Estimates, from a fitted model

Columns: ML-estimated enthalpy of formation [eV/at.]; ML-estimated thermal conductivity λ [W/mK]
Ag₂La₄RuTi₄, -0.17 1.42
SbF5, -2.26 2.57
BGaMo, -0.36 27.3
CsCa₀.₉₉Tm₀.₀₁I₃, -1.87 0.57
Au₆Eu₂S₁₁, -0.55 1.40
Ag₂IrO₄, -0.44 1.74
CuCr₀.₅₇Ti₁.₄₃S₄, -1.12 1.15
silver phosphide (Ag₃P), 0.03 26.3
PrRhSe₃, -1.28 1.60
Fe₂Mg, 0.02 21.2
As₃Mn₃P, -0.31 3.68
Br₄LiY, -2.05 0.88
Zr3PtSe7, -1.26 2.22
Cu0.43Cd0.57AsO5.5H4, -1.19 2.14
H₂K₂N₂O₅, -0.89 1.31
FeHSe₂, -0.29 4.94
sodium erbium fluoride (NaErF₄), -4.00 4.20
CsH₅InN₄Na₃, -0.34 1.72
Ni₂Sn, -0.23 29.7
H₉N₁₁, 0.15 3.20
Cd₀.₈Zn₀.₂Ga₂S₄, -0.90 2.63
C₆Cl₄F₂, -0.33 1.92
Cu₃Mo₄O₁₆W, -1.73 1.98
YbFeSe3, -1.12 1.47